Rough figures, taken from calculations and perturbed at random

wurtzite gallium nitride, gallium monovacancy (VGa)
functional: approximate hybrid DFT (HSE06)
E_c − ε(0/1-): 1.46 eV

4H-silicon carbide, titanium dopant on a silicon site adjacent to a beryllium dopant on a silicon site (TiSi–BeSi)
functional: approximate hybrid DFT (HSE06)
E_c − ε(1-/2-): 2.01 eV